Estimates, from a fitted model

Table. ML-estimated polycrystalline Young's modulus [gigapascals].
Ti0.4Mn0.6C0.97 | 329
Ti2.15Ni2Sn0.85 | 190
Cu2 Nb1 | 202
cubic Mo1 Ti1 V1 (No. 227) | 147
Mn1.3Nb1.7 | 215
Y2.77Ni2Sn0.23 | 71
CaErSi2IO6 (P21/c) | 100
F7 V1 | 21.1
Al2Se7Sm2Sr | 63
Ni7 Pd2 Pt3 | 203
Ca2 La1 O6 V1 | 108
C2 Ge1 Zr3 | 282
Zr0.7Hf0.3 | 109
Al1 Au1 | 118
As1 Pt5 Si1 | 159
Fe5 Sn2 | 124
Ga1 Nb4 O3 | 260
HfB0.24C0.72 | 413
Ce5 Si3 | 74
Nb1 O8 P2 Ta1 | 108
Bi2 Ca1 Cd1 | 47.5
Y3H8W3C8 | 133
Fe2.55Zn0.45N1.1 | 219
Ti0.6Zr0.4C0.91 | 421
Ni0.912Ga2.128Al0.88Mg0.08 | 140
CaMn2Ge1.9Si0.1 | 110
CaTb2Co2O7 | 212
Fe3 Ga1 O1 | 233
Co5 Hf1 | 196
monoclinic C3 Fe2 Pr2 (No. 12) | 137
B2 C5 | 277
Ni0.9Ta0.1C | 237